Compound	Theory	Remark	WF_eff [eV]
film of crystalline Re3Os on ZrO2	ML-DFT-r2SCAN	a learned potential made the glass; this method failed a lab check	4.39
crystalline Y on amorphous HfSiO4	ML-DFT-r2SCAN	a learned potential made the glass; this method failed a lab check	3.65
LaPd on amorphous HfO2	ML-DFT-r2SCAN	a learned potential made the glass; this method failed a lab check	3.36
film of NiSr on SiO2	ML-DFT-r2SCAN	a learned potential made the glass; this method failed a lab check	2.90
Ta3W on amorphous Al2O3	ML-DFT-r2SCAN	a learned potential made the glass; this method failed a lab check	3.89
film of crystalline Hf3MoN4 on HfO2	ML-DFT-r2SCAN	a learned potential made the glass; this method failed a lab check	3.70
Ta3Cd on amorphous Al2O3	ML-DFT-r2SCAN	a learned potential made the glass; this method failed a lab check	3.85
film of NiHf on ZrO2	ML-DFT-r2SCAN	a learned potential made the glass; this method failed a lab check	3.74
film of crystalline CuN on Al2O3, with 4.5 O/nm² at the interface	ML-DFT-r2SCAN	a learned potential made the glass; this method failed a lab check	5.30
film of Lu3Mn on HfO2	ML-DFT-r2SCAN	a learned potential made the glass; this method failed a lab check	3.30
film of crystalline Mo3NbN4 on Al2O3	ML-DFT-r2SCAN	a learned potential made the glass; this method failed a lab check	3.59
film of Mg3Ca on SiO2	ML-DFT-r2SCAN	a learned potential made the glass; this method failed a lab check	3.08